Values estimated by a neural network for possibly hypothetical materials (not calculations).

Within ML-r2SCAN meta-GGA, Ce5TaTi3Si4N4 (P-31m) is found to have an average linear thermal expansion coefficient at room temperature of 8.3 10⁻⁶/K.
Within an ML model of the study of adsorption in HSE06+D4 (starting from r²SCAN+rVV10's structures), the (20-1) surface plane of Y5Cu4S10 (yttrium copper sulfide) (C2/m) is found to have an energy of adsorption of CO from the D4-corrected HSE06 hybrid functional of -0.74 eV.
Within ML-r²SCAN+rVV10, glassy Hf21.8Al11.1Zr5.6Si1.2O33.2N27.1 (remark: a learned potential made the glass) is found to have a density ρ of 7.65 g/cc.
Within ML-HSE06 + SOC, InGaSb (In content 18.75%)/Al0.9375Ga0.0625As0.125Sb0.875 on AlAs(001) (remark: this method failed a lab check) is found to have a valence band discontinuity ΔEv (positive if higher in In0.1875Ga0.8125Sb) of 0.63 eV.
Ca6Si4AgAu7 (P21) was studied in ML-r2SCAN meta-GGA, where its shear modulus μ equals 30.9 GPa.
Within ML-r²SCAN+rVV10, NaGaI2 (sodium gallium iodide) (P4/mmm) is found to have an effective hole mass of 0.243 m₀.
Within ML-r²SCAN with hybrid band edges, Dy0.9Ta0.1O0.97N0.42/1L MoTe2 (remark: a learned potential made the glass; this method failed a lab check; 4f levels left out) is found to have a conduction band discontinuity ΔEc (positive if higher in Dy0.9Ta0.1O0.97N0.42) of 2.29 eV.
the c-BN(001)/PZn2 interface was studied in ML-r2SCAN meta-GGA, where its γ_int equals 3.93 J m⁻².
CaSc2Te2Se2 (Cccm) was studied in ML-r²SCAN+rVV10 (remark: without LO-TO splitting), where its highest phonon wavenumber at q = 0 (without LO–TO splitting) equals 275 cm^-1.
In0.25Al0.75As0.1875P0.8125/GaAs on InP(001) was studied in ML-HSE06 + SOC (remark: this method failed a lab check), where its conduction band discontinuity ΔEc (positive if higher in GaAs) equals -0.25 eV.
Within ML-HSE06 hybrid DFT, FeAlO2(OH)2 (Pmn21) is found to have an estimated VBM–CBM gap of 3.69 eV.
P21/c LaVO4(001) with a P63/mmc Ti2GaN(10-10) overlayer was studied in ML-r²SCAN+rVV10 with HSE06 band edges (remark: this method failed a lab check), where its n-type Schottky barrier equals 0.60 eV.
amorphous Al44La40Ti16 oxide was studied in ML-r²SCAN+rVV10 (remark: a learned potential made the glass), where its density ρ equals 4.75 g/cc.
Within ML-r²SCAN+rVV10, a TiSe2 contact to 1L GeSe is found to have an ideal work of separation (unrelaxed) of 0.34 J m⁻².
BaGeO3/Ba0.5Sr0.5Sn0.25Ti0.75O3 on LaSc0.5In0.5O3(001) was studied in an ML model of a dielectric-dependent hybrid + SOC (remark: this method failed a lab check), where its conduction band discontinuity ΔEc (positive if higher in Ba0.5Sr0.5Sn0.25Ti0.75O3) equals 1.66 eV.
Ba0.5Pb0.5SnO3/SrHfO3 on Ba0.5Sr0.5Sn0.25Ge0.75O3(001) was studied in an ML model of a dielectric-dependent hybrid + SOC (remark: this method failed a lab check), where its conduction band discontinuity ΔEc (positive if higher in SrHfO3) equals 2.63 eV.
Within an ML model of a learned potential, glassy Si-Al-Sr-O (cation ratio Si:Al:Sr = 62:33:5) is found to have a density ρ of 2.46 g/cc.
Within ML-r²SCAN+rVV10, a neutral Te vacancy defect in YAgGe2Te4 (R3m) (Te-rich growth conditions) is found to have a defect formation enthalpy ΔHf of 2.02 eV.
Within ML-r2SCAN meta-GGA, glassy Si20.7Ti8.5Y7.8O49.2N13.9 (remark: a learned potential made the glass) is found to have an estimated band gap Eg including band-tail states of 2.40 eV.
Within ML-RPBE, the (0001) surface of Zr3FeBa2 (P63/mmc) is found to have an adsorption energy of atomic nitrogen at the GGA-RPBE level of -1.26 eV.
Within ML-r2SCAN meta-GGA, AuTaF6 (gold tantalum fluoride) (I4/mmm) is found to have an effective hole mass of 2.47 m₀.
Mg2Au3Sn intermetallic (P4/mmm) was studied in ML-r2SCAN meta-GGA, where its plasma frequency equals 7.07 eV.
Within ML-r²SCAN+rVV10, Zn2BiSb2 (zinc bismuth antimonide) (R-3m) is found to have a B0 of 55 GPa.
Within ML-r2SCAN meta-GGA, a neutral S vacancy defect in FrNiS (francium nickel sulfide) (P21/c) (S-rich growth conditions) is found to have a defect formation enthalpy ΔHf of 3.87 eV.
Within ML-r²SCAN+rVV10 with HSE06 band edges, Au(001) deposited on LaInO3(010) is found to have an n-type Schottky barrier of 2.59 eV.
Within ML-r2SCAN meta-GGA, melt-quenched amorphous molybdenum-hafnium-phosphorus (60 at.% Mo, 28 at.% Hf and 12 at.% P) (remark: a learned potential made the glass) is found to have a density ρ of 10.91 g/cc.
A neutral Ir vacancy defect in Ti5Ir3 intermetallic (P63/mcm) (Ir-rich growth conditions) was studied in ML-r2SCAN meta-GGA, where its defect formation enthalpy ΔHf equals 3.55 eV.
Within ML-r²SCAN+U, BaMg(SO4)2 (P-1) (T/K = 300) is found to have a lattice contribution to thermal conductivity in the isotopically pure limit of 1.55 W/mK.
Within ML-DFT (PBEsol), the (20-1) surface plane of NbV2W3 intermetallic (C2/m) is found to have a work function of 4.01 eV.
the TeSF16 (001) surface (C2/c) was studied in ML-r2SCAN meta-GGA, where its ionization potential equals 10.22 eV.
Within ML-r²SCAN+rVV10 with HSE06 band edges, P-3m1 La2O3(0001) on Fm-3m MgO(100) is found to have a valence band discontinuity ΔEv (positive if higher in La2O3) of -0.02 eV.
Within ML-r2SCAN meta-GGA, the (114) surface plane of TiFe2Ga5 intermetallic (I4/mmm) is found to have a work function of 4.50 eV.